Estimated by a model fitted to DFT

Q: What does ML-predicted HSE06 give for the Na_Hf-Mn_i pair in m-HfO2 (remark: shallow levels aren't counted)?
A: The transition level above valence band (0/-1) is 2.86 eV.

Q: What does surrogate HSE06 give for the B_Ga-W_Ga pair in β-Ga2O3?
A: The charge-conserving binding energy for B_Ga(0) + W_Ga(0) → B_Ga–W_Ga(0) is 0.15 eV.

Q: What does ML-estimated HSE06 give for substitutional Ag on the Ga sublattice next to Lu substituting for Ga in wurtzite GaN?
A: The energy lowering upon pairing, Ag_Ga(-2) + Lu_Ga(0) → Ag_Ga–Lu_Ga(-2) is 0.1 eV.

Q: What does surrogate HSE06 give for the Hf_Al-Cu_i pair in α-Al2O3?
A: The pair binding energy for a Fermi level at the conduction band's bottom is 1.42 eV.

Task: estimate the ML-HSE06 result for the Y-on-Zr substitution next to S on the O sublattice in monoclinic ZrO2.
Answer: binding energy for S_O(+2) + Y_Zr(-1) → S_O–Y_Zr(+1) 0.62 eV